{"formula": "C₈H₇N₃O", "sg": "P2₁/c", "xc": "ML-HSE06", "estimated band gap [eV]": 3.77}
{"formula": "CdCsLaS₃", "sg": "Cmcm", "xc": "ML-HSE06", "estimated band gap [eV]": 3.64}
{"formula": "MgPb₄S₄Se", "sg": "P3m1", "xc": "ML-DD-r²SCANH with spin-orbit coupling", "estimated band gap [eV]": 1.13}
{"formula": "LaNORa", "sg": "R3m", "xc": "ML-HSE06", "estimated band gap [eV]": 1.90}
{"formula": "Na₄O₅U", "sg": "P2₁/m", "xc": "ML-DD-RSH-CAM", "estimated band gap [eV]": 6.02}
{"formula": "InGa8As7P2", "sg": "Pbca", "xc": "ML-HSEsol", "estimated band gap [eV]": 1.28}
{"formula": "GeTeO3", "sg": "C2/m", "xc": "ML-HSE06+D3", "estimated band gap [eV]": 2.85}
{"formula": "O₃Sb₄Se₃", "sg": "Pmc2₁", "xc": "ML-GW (G0W0 from r²SCAN)", "estimated band gap [eV]": 1.88}